Machine-learning estimates, not calculations

Compound  Theory  Remark  W<sub>sep</sub> [J/m²]
Pd(111) bonded to MgB<sub>2</sub>(10−11)  ML-estimated r2SCAN+rVV10  this method has passed no lab check, and failed one on pairs that react  3.84
Cmcm SrSn(010) on Cmcm Ca3VN3(001)  ML-estimated r2SCAN+rVV10  this method failed a lab check: work of separation  0.76
Cu(001) on TiSi2(001) (C54 structure)  ML-estimated r2SCAN+rVV10  this method has passed no lab check, and failed one on pairs that react  3.15
cubic K2PtCl6(111) on hexagonal MoTe2(0001)  ML-estimated r2SCAN+rVV10  -  0.29
Cu(111) [Fm-3m] on top of YNbO<sub>4</sub>(22-1) [C2/c]  ML-estimated r2SCAN+rVV10  this method failed a lab check: work of separation  1.02
LaSb(100) [Fm-3m] on top of LaOBr(001) [P4/nmm]  ML-estimated r2SCAN+rVV10  this method failed a lab check: work of separation  0.23
CsF(110) [Fm-3m] on top of SrZrO<sub>3</sub>(110) [Pm-3m]  ML-estimated r2SCAN+rVV10  -  0.78
Al<sub>2</sub>O<sub>3</sub>(0001) [R-3c] on top of AgI(111)A [F-43m]  ML-estimated r2SCAN+rVV10  -  0.72
Ti(0001) [P6<sub>3</sub>/mmc] on top of Sc<sub>2</sub>C(01-11) [P-3m1]  ML-estimated r2SCAN+rVV10  -  3.06
OsP<sub>2</sub>(101) [Pnnm] on top of KTbS<sub>2</sub>(10-14) [R-3m]  ML-estimated r2SCAN+rVV10  -  0.94
Pm-3m NbRh3(100) on Pnma PtSi(011)  ML-estimated r2SCAN+rVV10  -  3.92
Tl(10-11) [P6<sub>3</sub>/mmc] on top of MoP(10-11) [P-6m2]  ML-estimated r2SCAN+rVV10  -  1.81
Cu<sub>3</sub>VSe<sub>4</sub>(110) [P-43m] on top of MoS<sub>2</sub>(0001) [P6<sub>3</sub>/mmc]  ML-estimated r2SCAN+rVV10  -  0.44
YB<sub>12</sub>(111) [Fm-3m] on top of Na(110) [Im-3m]  ML-estimated r2SCAN+rVV10  -  1.77
HgIn(11-20) [R-3m] on top of CrB(010) [Cmcm]  ML-estimated r2SCAN+rVV10  -  2.64
Al(111) on TaSi2(10−11) (C40 structure)  ML-estimated r2SCAN+rVV10  this method has passed no lab check, and failed one on pairs that react  2.55
P63/mmc PtSb(10-11) on P6/mmm HfB2(10-11)  ML-estimated r2SCAN+rVV10  -  2.91
ScGe<sub>2</sub>(021) [Cmcm] on top of LaRh(010) [Cmcm]  ML-estimated r2SCAN+rVV10  -  2.25
IrGe<sub>4</sub>(10-10) [P3<sub>1</sub>21] on top of NbN(10-11) [P-6m2]  ML-estimated r2SCAN+rVV10  -  3.29
Cu(100) [Fm-3m] on top of Cu<sub>2</sub>HgGeS<sub>4</sub>(110) [I-42m]  ML-estimated r2SCAN+rVV10  this method failed a lab check: work of separation  1.82
Fm-3m Al(111) on Pm-3m ErMg(100)  ML-estimated r2SCAN+rVV10  -  2.47
Rb<sub>2</sub>HgO<sub>2</sub>(001) [I4/mmm] on top of AgLaOS(102) [P4/nmm]  ML-estimated r2SCAN+rVV10  -  0.45
Pt<sub>6</sub>Si<sub>5</sub>(001) [P2<sub>1</sub>/m] on top of AcH<sub>2</sub>(111) [Fm-3m]  ML-estimated r2SCAN+rVV10  -  2.39
Nb(110) [Im-3m] on top of CaIn<sub>2</sub>P<sub>2</sub>(0001) [P6<sub>3</sub>/mmc]  ML-estimated r2SCAN+rVV10  this method failed a lab check: work of separation  2.42
VN(100) [Fm-3m] on top of CaAg(001) [Cmcm]  ML-estimated r2SCAN+rVV10  -  1.37
YAg(110) [Pm-3m] on top of 4H SiC(11-20)  ML-estimated r2SCAN+rVV10  this method failed a lab check: work of separation  2.65
Ag(001) on CaO(110) (rock salt structure)  ML-estimated r2SCAN+rVV10  this method failed a lab check: a work of adhesion's change between two substrates  1.21
CrSi<sub>2</sub>(10-10) [P6<sub>2</sub>22] on top of SnSe(010) [Cmcm]  ML-estimated r2SCAN+rVV10  -  1.58
Fd-3m SrPd2(100) on Fm-3m HoTe(100)  ML-estimated r2SCAN+rVV10  -  1.77
Pb(111) bonded to baddeleyite-type ZrO<sub>2</sub>(111)  ML-estimated r2SCAN+rVV10  this method failed a lab check: a work of adhesion's change between two substrates  0.43
Pnnm PtGe2(101) on Pnma NiSi(111)  ML-estimated r2SCAN+rVV10  -  2.59
Fm-3m Ag(110) on P3121 GeO2(10-11)  ML-estimated r2SCAN+rVV10  this method failed a lab check: work of separation  1.52